Surrogate-model predictions

CaMg₂Sb₂(10-11) (P-3m1)/Nb₂O₅(100) (C2/c) interface; ML-predicted r2SCAN+rVV10; work of separation W_sep 0.98 J m⁻²
P63/mmc Co(0001) on I4/mmm In(110); ML-predicted r2SCAN+rVV10; work of separation W_sep 2.24 J m⁻²
I4/mmm Y2BiO2(101) on Fm-3m ZrB12(100); ML-predicted r2SCAN+rVV10; work of separation W_sep 1.66 J m⁻²
interface between La(111) and TaN-ended tungsten carbide-structured TaN(10−11); ML-predicted r2SCAN+rVV10 (remark: this method has passed no lab check, and failed one on pairs that react); work of separation W_sep 3.2 J m⁻²